Estimates, from a fitted model

Columns: ML-estimated shear modulus [gigapascals]; ML-estimated CTE [10⁻⁶/K]; ML-estimated melting point [K]
KZrPO5 = 47.2 8.1 1700
NaAlSn2O6 = 83 8.4 1800
Ca0.95Mg0.05MnGe = 38.2 15.3 1500
Mg5In4Co2 = 31.2 17.8 870
Be0.25Sr0.75Te = 21.5 15.7 1600
BaBiCl5 = 11.5 25.3 810
In5Mo2Ge5 = 48.8 13.0 1000
Ba0.92Ni4Sb6.08Sn5.92 = 45.0 13.2 1100
PbI4 = 5.6 35.3 520
NbCr2PO8 = 79 5.9 1900
Ti3Sn0.6Ge0.4C2 = 119 9.0 2400
CuCdInS3 = 21.8 7.5 1300
cubic Ni0.1Cu0.9 (space group No. 225) = 54 15.6 1300
La3CrMoO6Se3 = 41.9 9.7 1600
tetragonal EuGe2 (space group No. 141) = 28.4 16.0 1300
SrNd2In2O7 = 67 10.1 2100
La4P3 = 36.2 11.3 2100
SrGa0.84Al0.16Ge = 34.6 16.5 1200
SrCuAs0.05Sb0.95 = 35.9 15.6 1300
orthorhombic Ba2YCa3O7 (space group No. 47) = 57 12.4 2200
Sc6FeSe10 = 30.9 11.5 1600
NdO2 = 64 11.9 2400
LaHPdBr4 = 9.3 23.8 670
K6Tm3Sb4Au9 = 18.8 22.2 1200